tetragonal Sc₄Ru₅Ga (space group P4/mmm) by ML-r²SCAN -> free-carrier plasma frequency 6.01 eV
triclinic Ag₈InAl₆TcF₃₂ (space group P-1) by ML-HSE06 -> predicted VBM–CBM gap 2.44 eV
WS₂ monolayer/Ag(100) interface by ML-r²SCAN+rVV10 with HSE06 band edges (remark: this method failed a lab check) -> Schottky barrier to the conduction band 0.49 eV
hexagonal Mg₃Mo₈C₇ (space group P-6m2) by ML-r²SCAN -> average linear thermal expansion coefficient at room temperature 6.6 ×10⁻⁶ K⁻¹
ZrO₂(001) (baddeleyite type)–W(110) interface by ML-r²SCAN+rVV10 with HSE06 band edges -> Schottky barrier to the conduction band 1.25 eV
trigonal Mg₂Ga₂Te₂S₃(10-11) surface (space group P-3m1) by ML-r²SCAN+rVV10 -> surface energy 0.52 J/m^2
tetragonal Th₂MgSb₄(112) surface (space group P-4m2) by ML-r²SCAN+rVV10 -> work function Φ 4.10 eV
orthorhombic TiNb₆Mo₅(120) surface (space group Cmmm) by ML-r²SCAN -> work function Φ 3.94 eV
TaNb6In (space group R-3m), (0001) surface by ML-r²SCAN+rVV10 -> surface energy 2.46 J/m^2
BeH12C12S3O3 (space group P21) by ML-HSE06 -> predicted VBM–CBM gap 3.39 eV
orthorhombic Mg₃Zn₂Te₅ (space group P222₁) by ML-r²SCAN -> predicted VBM–CBM gap 2.39 eV
orthorhombic CaLaCuSe₂S (space group Cmcm), V_La defect by ML-r²SCAN+rVV10 with HSE06 band edges (remark: further charges may be stable) -> (1+/0) thermodynamic transition level above the valence band edge 0.51 eV